Estimates, from a fitted model

ML-estimated C_11 [GPa]
Zn11Os2 = 180
NbSi (Fm-3m) = 370
InB2Pt2O = 260
NbTiCr = 240
KBiF4 = 80
Nb3.1Ge0.9 = 280
LiFeS2 = 62
Li0.94Au0.06 (Fm-3m) = 19
Li3Ru2 = 120
TeCl6 = 12
LiAg4H3S4O16 = 61
ScVTa = 150
K3LiMo2O8 = 53
Pd0.7Pt0.3 = 280
KMn3NiBr9 = 37
Nb0.8Ti0.2 = 210
Dy7InFe4Sn12 = 130
KCd4Au6F27 = 45
Cs0.96K0.04Br = 33